A fitted model's guesses for known or invented materials (not calculations)

[ML-r2SCAN meta-GGA] (112̄0)-oriented rhombohedral Zn₃C₅Re₄O₆N₁₀ surface (R3m, no. 160): IP = 5.62 eV
[ML-r2SCAN meta-GGA] (011)-oriented triclinic Cd₃Bi₂O₆ surface (P1̄, no. 2): IP = 5.37 eV
[ML-r2SCAN+U] Mg2Mo3O8 (P63mc), (11-20) surface: IP = 5.57 eV
[ML-r2SCAN meta-GGA] CuCa5S6 (C2/m), (10-1) surface: IP = 4.88 eV